{"formula": "(100)-oriented LiEu2(CN2)F3 surface", "sg": "Fd-3m", "case": "from the bulk band edges", "xc": "ML-r²SCAN", "E_vac − E_VBM [eV]": 2.37}
{"formula": "a-SiCaON (29.4 at.% Si, 18 at.% Ca, 3.7 at.% O and 48.8 at.% N)", "xc": "ML-r²SCAN", "remark": "a learned potential made the glass", "DC dielectric constant": 11.6}
{"formula": "GaAlSb2", "sg": "P-4m2", "xc": "ML-HSEsol", "ΔEf [eV/atom]": -0.22}
{"formula": "Cr", "sg": "Im-3m", "case": "dilute Ge solute", "xc": "ML-r²SCAN", "solution enthalpy referenced to the pure solute element [eV]": 0.01}